Machine-learning estimates for materials that may not exist (not simulated directly):

Formula & Symmetry & Case & Functional & Remark & Result \\
\hline
ML arsenene supported on VN(100) & - & - & ML-r2SCAN+rVV10 & - & W$_{ad}$ (unrelaxed) 0.66 J/m^2 \\
(10$\bar{1}$) PdSe$_{4}$S$_{2}$Br$_{2}$ surface & P$\bar{1}$ & from the bulk band edges & ML-HSE06 hybrid DFT & - & ionization potential (IP) 6.21 eV \\
AlSbSe$_{3}$ & Cmc2$_{1}$ & - & ML-r2SCAN meta-GGA & - & conduction-band effective mass 0.71 m_e \\
Rb3BSb2 & C2/c & (22-1) surface & ML-r2SCAN+rVV10 & - & specific surface energy 0.27 J/m^2 \\
Fe(HHfO$_{2}$)$_{2}$·2H$_{2}$O & P2$_{1}$/c & - & ML-r2SCAN+U & - & bulk modulus B 82 GPa \\
amorphous C$_{34}$Li$_{66}$ (ρ = 2.815 g/cm³) & - & - & ML-r2SCAN meta-GGA & a learned potential made the glass & static dielectric constant 12.7 \\
bcc Nb & - & dilute Cu dopant & ML-r2SCAN meta-GGA & - & solution energy relative to the elemental solute 0.46 eV \\
amorphous Mo$_{78}$Cu$_{11}$Hf$_{11}$ & - & - & ML-r2SCAN meta-GGA & a learned potential made the glass & mass per unit volume 10.45 g/cm3 \\
SrMn2Ga2N4 & Cm & - & ML-r2SCAN meta-GGA & - & high-frequency dielectric constant ε$_{∞}$ 7.72 \\
Mo$_{3}$Ge on top of 4H-SiC(000$\bar{1}$) & - & - & ML-r2SCAN meta-GGA & - & interfacial energy per unit area (γ$_{int}$) 2.06 J/m^2 \\
Tl(0001)/fluorite-structured CaF$_{2}$(111) interface & - & - & ML-r2SCAN+rVV10 & this method failed a lab check & interfacial work of separation 0.28 J/m^2 \\
GaSeI & R3m & - & ML-r2SCAN meta-GGA & - & estimated band gap 1.12 eV \\
(131) Au$_{4}$YGe$_{2}$ surface & Cmmm & - & ML-r2SCAN meta-GGA & - & work function 4.59 eV \\
junction between GaAs and In$_{0.25}$Al$_{0.75}$As$_{0.5625}$Sb$_{0.4375}$ on a (001) In$_{0.375}$Al$_{0.625}$As substrate & - & - & ML-HSE06+SOC & this method failed a lab check & conduction band offset ΔE$_{c}$ (positive if lower in GaAs) 0.60 eV \\
amorphous As31Sb9Se50S10 & - & - & ML-r2SCAN+D3 & a learned potential made the glass & form. energy -0.06 eV atom⁻¹ \\
(101) Ni$_{6}$FeTi surface & P4/mmm & - & ML-r2SCAN meta-GGA & - & work function 4.43 eV \\